| Formula | Space group | Case | Theory | Ionization energy [eV] |
|---|---|---|---|---|
| RbAl(NH₂)₄(-111) surface | P-1 | from the bulk band edges | ML-HSE06 | 5.25 |
| ordered Zn₀.₅Hg₀.₅Se(112) surface | P-4m2 | from the bulk band edges | ML-r2SCAN | 5.60 |
| Zr₂Sc₆TiS₁₅(10-11) surface | P-31m | from the bulk band edges | ML-HSE06 | 6.51 |
| Ca₃Si₂As₄(001) surface | C2/c | from the bulk band edges | ML-r2SCAN+rVV10 | 4.47 |
| CrGeTe3 | R-3 | (0001) surface, from the bulk band edges | ML-HSE06 | 5.36 |
| FeTaO₄(401) surface | Pca2₁ | from the bulk band edges | ML-r2SCAN+U | 7.78 |
| CdInPS(10-17) surface | R3m | from the bulk band edges | ML-HSE06 | 5.79 |
| Mg₂ZrS₄(110) surface | I4/mmm | from the bulk band edges | ML-r2SCAN+rVV10 | 6.07 |
| MgAl₂GeAs₄(102) surface | I-4 | from the bulk band edges | ML-HSE06 | 5.54 |
| Al₂SiO₅(112) surface | P-4m2 | from the bulk band edges | ML-r2SCAN | 8.28 |
| Ag₅SiO₄(100) surface | Pnnm | from the bulk band edges | ML-r2SCAN | 5.63 |
| Ba₂Mg(BO₃)₂(010) surface | C2/m | from the bulk band edges | ML-HSE06 | 5.68 |
| LuTaO₄(11-1) surface | P2/c | from the bulk band edges | ML-HSE06 | 8.43 |
| orthorhombic BaH₂(101) surface | - | from the bulk band edges | ML-r2SCAN | 4.55 |
| MgSeO₃(110) surface | Pnma | from the bulk band edges | ML-HSE06 | 7.61 |
| Ba3MgTa2O9 | C2/m | (111) surface, from the bulk band edges | ML-HSE06 | 5.60 |
| MnTiO₄(001) surface | P2/m | from the bulk band edges | ML-HSE06 | 8.58 |
| Pb2Ti3O8 | P21/m | (10-1) surface, from the bulk band edges | ML-r2SCAN | 5.22 |
| CuMn(PO₄)₂(401) surface | C2/m | from the bulk band edges | ML-r2SCAN | 8.04 |
| ZnGeAsP(010) surface | Cc | from the bulk band edges | ML-HSE06 | 5.41 |
| TiO₂(111) surface | Pbcn | from the bulk band edges | ML-r2SCAN | 7.51 |
| Sr₃NaO₆(010) surface | P2/m | from the bulk band edges | ML-HSE06 | 4.78 |
| SrNb₂O₆(100) surface | P4₂/mnm | from the bulk band edges | ML-r2SCAN | 7.32 |
| ZrAsO₄(010) surface | C2/m | from the bulk band edges | ML-r2SCAN+U | 7.04 |